Estimates, from a fitted model

Each compound, then its ML-estimated Poisson coefficient
BaPH₃O₅ (Pbca, orthorhombic), 0.31
RuSb₃, 0.26
LaSc₂NbO₇, 0.28
Mg₀.₉₉Mn₀.₀₁O₂H₂, 0.17
Ni₄Sb₁₀.₇₂Sn₁.₂₈, 0.30
AgRu₂Br₇, 0.31
Ni₃.₀₄Al₀.₈₈C₀.₀₀₀₈N₀.₀₇₉₂, 0.30
Ga0.9Al0.1N, 0.25